Estimated by a model fitted to DFT

When body-centered cubic Ta(110) grown on tetragonal Hf3Te2(001) is calculated with ML-predicted r2SCAN+rVV10, the work of separation is 1.8 J/m².

When hexagonal Ru(10-10) grown on hexagonal Hf5Si3(10-11) is calculated with ML-predicted r2SCAN+rVV10, the work of separation is 4.9 J/m².

When tetragonal InGaP2(112) [zincblende (110)] grown on tetragonal CuInS2(110) is calculated with ML-predicted r2SCAN+rVV10, the work of separation is 1.5 J/m².

We ran ML-predicted r2SCAN+rVV10 on P63/mmc K3As(10-11) on P212121 BaSiO3(001) and found that its work of separation is 0.5 J/m².